Properties predicted by machine learning for real and hypothetical materials

We ran ML-HSE on In on Sn's site in ZnSnAsP (space group I212121) (remark: further charges may be stable) and found that its (0/+) thermodynamic transition level above the valence band edge is 0.01 eV. We ran ML-r²SCAN+rVV10 on amorphous Al11Se89 (remark: a learned potential made the glass) and found that its elastic modulus is 14.1 GPa. We ran ML-r²SCAN on CuSe2 on O-terminated diamond(110) and found that its areal energy density of the interface is 2.24 J/m2. When LiRuCl₂F₄ (space group P4̄2₁m) is calculated with ML-HSE, the predicted band gap Eg is 2.21 eV. When Sb₂S₃(101) grown on V₂O₅(001) is calculated with ML-r²SCAN+rVV10 (remark: this method failed a lab check), the ideal work of separation (W_sep) is 0.26 J/m2. When Ta₂Pd₂Au (space group Cmcm) is calculated with ML-r²SCAN, quasi-harmonic to first order, the direction-averaged linear expansion coefficient αL(300 K) computed with the r2SCAN functional is 9.3 ppm/K. We ran ML-r²SCAN and r²SCAN+rVV10 on PS₂ (space group C2) and found that its clamped-ion dielectric permittivity ε(∞) is 5.89. We ran ML-r²SCAN on amorphous iron-niobium-cobalt-phosphorus (40 at.% Fe, 37 at.% Nb, 15 at.% Co and 8 at.% P) (remark: a learned potential made the glass) and found that its formation energy per atom is -0.03 eV per atom. When In0.5625Ga0.4375As/Zn0.4375Hg0.5625Se on InP(001) is calculated with ML-HSE06 + spin-orbit coupling (remark: this method failed a lab check), the conduction band offset (Zn₀.₄₃₇₅Hg₀.₅₆₂₅Se relative to In₀.₅₆₂₅Ga₀.₄₃₇₅As) is -0.33 eV. When K2Rb2Nb3O6F7 (space group C2/c) is calculated with ML-r²SCAN (remark: without LO-TO splitting), the highest phonon wavenumber at q = 0 (without LO–TO splitting) is 902 cm⁻¹. When Si6B2OsPd2Pt3 (space group P2/m) is calculated with ML-r²SCAN, the ΔEf is -0.41 eV per atom. We ran ML-r²SCAN+rVV10 on Cs₂SrCdI₆ (space group I4/m) (at 300 K) and found that its lattice contribution to thermal conductivity in the isotopically pure limit is 0.252 W/(m K). When amorphous Al86Si8Hf6 oxynitride with 50% N is calculated with ML-r²SCAN+rVV10 (remark: a learned potential made the glass), the formation energy per atom is -2.24 eV per atom. We ran ML-r²SCAN on BaMgS₂ (space group Pnma) and found that its bulk elastic modulus is 46.7 GPa. We ran ML-r²SCAN+rVV10 on Cmcm ZrSi2(001) on P-4m2 AlInP2(112) [zincblende (110)] (remark: this method failed a lab check) and found that its ideal work of separation (W_sep) is 1.29 J/m2. When ScB₃O₆ (space group I2₁3) is calculated with ML-r²SCAN+U and HSE06, the static k value is 5.09.